Predictions of a model fitted to DFT for materials that may not exist

ML-r2SCAN run on orthorhombic MgO₆SrTi₂ (Amm2, no. 38) finished: largest longitudinal d = 44 pC/N
ML-r2SCAN run on orthorhombic CaO₄SiSr (P2₁2₁2₁, no. 19) finished: largest longitudinal d = 1 pC/N
ML-r2SCAN run on monoclinic AlNdS₅Zn₂ (P2₁, no. 4) finished: largest longitudinal d = 5 pC/N
ML-r2SCAN run on trigonal C₂CaO₆Sr (P321, no. 150) finished: largest longitudinal d = 1 pC/N
ML-r2SCAN+rVV10 and r2SCAN run on rhombohedral AsSSbSe₂ (R3m, no. 160) finished: largest longitudinal d = 30 pC/N
ML-r2SCAN run on monoclinic As₄Ca₄GaLi (Cm, no. 8) finished: largest longitudinal d = 14 pC/N
ML-r2SCAN run on trigonal Ca₃O₂₂Pd₃SeTe₄ (P312, no. 149) finished: largest longitudinal d = 2 pC/N
ML-r2SCAN run on trigonal Fr₃IO₃Te (P3, no. 143) finished: largest longitudinal d = 16 pC/N
ML-r2SCAN run on SrPdTeO6 (P312) finished: largest longitudinal d = 3 pC/N
ML-r2SCAN run on trigonal Dy₃HfO₁₄Y₅ (P321, no. 150) finished: largest longitudinal d = 1 pC/N
ML-r2SCAN+rVV10 and r2SCAN run on RhSCl (P3m1) finished: largest longitudinal d = 4 pC/N
ML-r2SCAN+U and HSE06 run on monoclinic Ba₄O₁₁V₄ (Pm, no. 6) finished: largest longitudinal d = 7 pC/N
ML-r2SCAN run on orthorhombic AcN₅Sn₃ (P2₁2₁2₁, no. 19) finished: largest longitudinal d = 3 pC/N
ML-r2SCAN run on orthorhombic BaBe₂O₂₀V₇ (Ima2, no. 46) finished: largest longitudinal d = 4 pC/N
ML-r2SCAN and HSE06 run on tetragonal AlO₂Rb (I4̄2d, no. 122) finished: largest longitudinal d = 2 pC/N
ML-r2SCAN+rVV10 and r2SCAN run on cubic BeMg₃Se₄ (P4̄3m, no. 215) finished: largest longitudinal d = 3 pC/N
ML-r2SCAN+U and HSE06 run on monoclinic F₁₄NiO₃W₄ (Cm, no. 8) finished: largest longitudinal d = 3 pC/N
ML-r2SCAN+rVV10 and r2SCAN run on monoclinic As₂F₁₂Mg (C2, no. 5) finished: largest longitudinal d = 1 pC/N
ML-r2SCAN run on orthorhombic GaO₅Sr₂Y (Cmc2₁, no. 36) finished: largest longitudinal d = 4 pC/N
ML-r2SCAN run on hexagonal GaNaO₄Si (P6₃, no. 173) finished: largest longitudinal d = 3 pC/N
ML-r2SCAN run on Cs2SnO2 (P212121) finished: largest longitudinal d = 4 pC/N
ML-r2SCAN run on MgCa4O5 (P3m1) finished: largest longitudinal d = 8 pC/N
ML-r2SCAN run on BaBe3O4 (P-62c) finished: largest longitudinal d = 0 pC/N
ML-r2SCAN run on K5AuF4 (Cm) finished: largest longitudinal d = 7 pC/N